According to ML-DFT-r2SCAN, the (210) surface of MnFeP (manganese iron phosphide) (space group Pnma, #62) has a hydrogen adsorption energy calculated with the r²SCAN functional of -0.76 eV.

At the ML model of the study of adsorption in HSE06 (starting from r2SCAN's structures) level, the (111) surface of Pd5Se2 (palladium selenide) (space group C2/c, #15) shows a sulfur adsorption energy calculated with the HSE06 hybrid functional of -0.67 eV.

At the ML model of the study of adsorption in HSE06+D4 (starting from r2SCAN's structures) level, the (152) surface of ordered W0.5Mo0.5C (space group Imm2, #44) shows an E_ads of CO (HSE06+D4) of -2.55 eV.

At the ML model of the study of adsorption in HSE06+D4 (starting from r2SCAN's structures) level, the (01-15) surface of Y2In2Se (yttrium indium selenide) (space group R-3m, #166) shows an energy of adsorption of sulfur from D4-corrected HSE06 of -2.26 eV.